Estimated by a model fitted to DFT

crystal & space group & case & method & remark & result \\
\hline
Si2N2O & Cmc21 & V_O-N_i pair & ML-predicted HSE06 & shallow levels aren't counted & transition level below conduction band (+2/+1) 6.46 eV \\
cubic Sc2O3 & - & complex of substitutional aluminum on the scandium sublattice and carbon on the scandium site & surrogate HSE06 & shallow levels aren't counted & +1/-1 level below the conduction band minimum 1.44 eV \\
InGaZnO4 & P2/m & interstitial O atom as a nearest neighbour of the Fe-on-Zn substitution, an ordered alloy & ML-HSE06 & shallow levels aren't counted & transition level below conduction band (+2/+1) 2.67 eV \\
CuAu-I ordered InGaAs2 & - & Ca replacing an In atom paired with a vacant Ga site, an ordered alloy & estimated HSE06 & shallow levels aren't counted & transition level below conduction band (0/-1) 0.57 eV \\
zinc-blende ZnSe & - & B_Zn-Ta_Zn complex & ML-estimated HSE06 & shallow levels aren't counted & ε(+2/+1) measured down from the conduction band edge 0.56 eV \\
monoclinic ZrO2 & P21/c & Ca on Zr's site next to interstitial Cr & estimated HSE06 & shallow levels aren't counted & ε(0/-1) measured down from the conduction band edge 1.99 eV \\
diamond cubic Si & Fd-3m & Te-on-Si substitution paired with an extra Na atom between lattice sites at nearest-neighbour distance & estimated HSE06 & shallow levels aren't counted & CBM-referenced depth of ε(+3/+2) 0.91 eV \\
monoclinic Ga2O3 & - & first-neighbour pair formed by substitutional Mo on the Ga site and substitutional F on the O site & surrogate HSE06 & shallow levels aren't counted & +4/+3 transition level relative to the CBM (downward) 3.22 eV \\
cassiterite (SnO2) & - & V_O-Co_i complex & surrogate HSE06 & shallow levels aren't counted & +4/+3 transition level relative to the CBM (downward) 1.66 eV \\
β-Si3N4 & - & nearest-neighbour configuration of one Mg atom in place of a host Si atom and substitutional P on the N site & surrogate HSE06 & shallow levels aren't counted & depth of the +2/0 level below the CBM 4.06 eV \\
hexagonal BN & - & N-on-B substitution immediately neighbouring Ba at a site normally held by B & estimated HSE06 & shallow levels aren't counted & 0/-1 thermodynamic level below the CBM 2.3 eV \\
wurtzite AlN & - & Al_N-Be_Al pair & ML-estimated HSE06 & shallow levels aren't counted & charge transition level (0/-1) below the conduction band minimum 1.72 eV \\
B4 ZnO & - & Ta_Zn-H_i pair & estimated HSE06 & shallow levels aren't counted & CBM-referenced depth of ε(+2/0) 0.08 eV \\
diamond & - & Be-on-C substitution and a single Au atom replacing C side by side & surrogate HSE06 & shallow levels aren't counted & CBM-referenced depth of ε(0/-1) 2.9 eV \\
periclase (MgO) & - & P_O-H_i complex & surrogate HSE06 & shallow levels aren't counted & 0/-2 transition level relative to the CBM (downward) 0.52 eV \\
bixbyite In2O3 & - & Ti on the In sublattice paired with an extra Ni atom between lattice sites at nearest-neighbour distance & estimated HSE06 & shallow levels aren't counted & ε(+2/+1) measured down from the conduction band edge 0.6 eV \\
rhombohedral LaAlO3 & - & complex of substitutional Na on the La sublattice and a Cl interstitial & ML-predicted HSE06 & shallow levels aren't counted & -2/-3 thermodynamic level below the CBM 1.63 eV \\
monoclinic HfO2 & - & extra, interstitial F atom paired with interstitial N & estimated HSE06 & shallow levels aren't counted & charge transition level (+2/+1) below the conduction band minimum 4.25 eV \\
alpha-quartz GeO2 & P3121 & interstitial H next to interstitial Na & ML-estimated HSE06 & shallow levels aren't counted & transition level below conduction band (+2/0) 1.85 eV \\
4H-SiC & P63mc & extra Cu atom between lattice sites and an empty C lattice site side by side & ML-HSE06 & shallow levels aren't counted & +1/0 transition level relative to the CBM (downward) 1.31 eV \\
zinc-blende AlAs & - & Zr_Al substitutional defect immediately neighbouring Sr substituting for Al & ML-HSE06 & shallow levels aren't counted & E_C − ε(+1/0) 1.84 eV \\
theta-Al2O3 & C2/m & substitutional Mg on the Al sublattice beside Cl on the O site & ML-HSE06 & shallow levels aren't counted & distance of the +2/+1 level below the conduction band 6.39 eV \\
cubic GaAs & - & first-neighbour pair formed by Fe substituting for Ga and interstitial Li & estimated HSE06 & shallow levels aren't counted & energy of the +1/0 transition below the conduction band bottom 1.22 eV \\
Hf0.5Zr0.5O2 in hafnia's polar orthorhombic form, with Hf and Zr in alternate (001) planes & - & Ta_Zr-W_Hf complex & surrogate HSE06 & shallow levels aren't counted & +2/+1 transition level relative to the CBM (downward) 2.25 eV \\